Estimates, from a fitted model

# ML-estimated modulus of compression [GPa]; ML-estimated volume per atom [Å³]; ML-estimated energy of formation [eV/atom]
Pm-3m Mn3Cu0.93Ge0.07N0.86, 120, 12.1, -0.24
GaMn2C, 150, 11.5, -0.15
Gd2BaAl2O7, 160, 12.3, -3.62
CoH3Cl6O18, 17, 13.3, -0.30
Nd3Rh3SeO11, 150, 12.8, -2.25
GeSc0.1O1.9, 90, 13.3, -2.08
Cs3MnH5, 11, 24, -0.29
Mn3Bi4Se6S6, 37, 24, -0.50
NaEuFe4As4, 56, 17.9, -0.49
EuAl1.6Ga2.4, 58, 21, -0.48
Mg0.38Fe0.62O, 160, 9.9, -2.09
Zn0.703Ca0.037Fe0.18Mg0.08Al2O4, 210, 9.6, -3.07
P21/c Se2Cl2O9, 16, 16.4, -0.36
Pnma O8P2S, 32, 12.3, -1.98
Mn0.97Ir0.03CoGe, 120, 13.0, -0.26
Cd0.53Mg0.47CO3, 100, 10.4, -1.91